Estimates for ideal, clean interfaces

| compound | functional | remark | work of separation [J/m²] |
|---|---|---|---|
| CrB4(100) (Pnnm)/GaP(110) (F-43m) interface | ML-predicted r2SCAN+rVV10 | this method failed a lab check: work of separation | 2.9 |
| P63mc ZnO(11-20) on I4/mmm XeF2(101) | ML-predicted r2SCAN+rVV10 | - | 0.53 |
| Fd-3m LiGa(111) on Pm-3m TmTl(111) | ML-predicted r2SCAN+rVV10 | - | 1.53 |
| CaO2(001) (I4/mmm)/CaBr2(110) (Pnnm) interface | ML-predicted r2SCAN+rVV10 | - | 0.23 |
| LiF(100) (Fm-3m)/Ba2PdF6(100) (Cmce) interface | ML-predicted r2SCAN+rVV10 | - | 0.3 |
| GdAlO3(100) (Pnma)/BiAlO3(11-20) (R3c) interface | ML-predicted r2SCAN+rVV10 | - | 3.31 |
| MnIr(110) (P4/mmm)/Ta2Si(211) (I4/mcm) interface | ML-predicted r2SCAN+rVV10 | - | 4.59 |
| ThGe(100) (Fm-3m)/Pd4Se(001) (P-421c) interface | ML-predicted r2SCAN+rVV10 | - | 3.26 |
| SiTe2(01-11) (P-3m1)/LaGa2(0001) (P6/mmm) interface | ML-predicted r2SCAN+rVV10 | - | 2.26 |
| Mo2N(100) (I41/amd)/TiAl(110) (P4/mmm) interface | ML-predicted r2SCAN+rVV10 | - | 4.24 |
| Ti3AlC(100) (Pm-3m)/GaAs(110) (F-43m) interface | ML-predicted r2SCAN+rVV10 | this method failed a lab check: work of separation | 1.88 |
| BiAlO3(11-20) (R3c)/SrO(100) (Fm-3m) interface | ML-predicted r2SCAN+rVV10 | - | 1.23 |
| Pm-3m FeNi3(111) on Fm-3m Ir(111) | ML-predicted r2SCAN+rVV10 | - | 4.92 |
| BaMgF4(010) (Cmc21)/V2MoO8(010) (Cmm2) interface | ML-predicted r2SCAN+rVV10 | - | 0.65 |
| HoMg(110) (Pm-3m)/GaGeTe(0001) (R-3m) interface | ML-predicted r2SCAN+rVV10 | this method failed a lab check: work of separation | 1.11 |
| Zr5Te4(100) (I4/m)/W(111) (Im-3m) interface | ML-predicted r2SCAN+rVV10 | - | 2.5 |
| I4/mmm TaNi2(001) on Cmcm TaB(001) | ML-predicted r2SCAN+rVV10 | - | 5.33 |
| FePt(001) (P4/mmm)/CoGe(100) (C2/m) interface | ML-predicted r2SCAN+rVV10 | - | 3.56 |
| P63/mmc Ta2GaC(0001) on P63/mmc Ta3AlC2(0001) | ML-predicted r2SCAN+rVV10 | - | 6.67 |
| W(110) (Pm-3n)/YAlO3(100) (Pnma) interface | ML-predicted r2SCAN+rVV10 | this method failed a lab check: work of separation | 2.58 |
| Fd-3m C(111) on F-43m InSb(111)A | ML-predicted r2SCAN+rVV10 | - | 2.96 |
| Ni(001)–Sr-terminated SrSnO3(010) interface | ML-predicted r2SCAN+rVV10 | this method failed a lab check: a work of adhesion's change between two substrates | 1.27 |
| PdSi(101) (Pnma)/Ag2SO4(111) (Fddd) interface | ML-predicted r2SCAN+rVV10 | this method failed a lab check: work of separation | 1.25 |
| YH2(110) (Fm-3m)/Ni3N(11-21) (P6322) interface | ML-predicted r2SCAN+rVV10 | - | 2.52 |
| V6Si5(110) (Ibam)/Sr(0001) (P63/mmc) interface | ML-predicted r2SCAN+rVV10 | - | 2.13 |
| Rh2S3(010) (Pbcn)/ZnFe2O4(110) (Fd-3m) interface | ML-predicted r2SCAN+rVV10 | - | 1.32 |
| Co(111) (Fm-3m)/Ta3N5(001) (Cmcm) interface | ML-predicted r2SCAN+rVV10 | this method failed a lab check: work of separation | 2.24 |
| VRh3(110) (Pm-3m)/MgSc2S4(110) (Fd-3m) interface | ML-predicted r2SCAN+rVV10 | this method failed a lab check: work of separation | 2.31 |
| Mo5Ge3(110) (I4/mcm)/Pm(0001) (P63/mmc) interface | ML-predicted r2SCAN+rVV10 | - | 3.11 |
| PtTe2(0001) (P-3m1)/YCuS2(001) (Pnma) interface | ML-predicted r2SCAN+rVV10 | this method failed a lab check: work of separation | 0.43 |
| CsBr(100) (Pm-3m)/TlCl(100) (Pm-3m) interface | ML-predicted r2SCAN+rVV10 | - | 0.35 |
| Li(110) on CoSi(001) (FeSi structure) | ML-predicted r2SCAN+rVV10 | this method has passed no lab check, and failed one on pairs that react | 2.26 |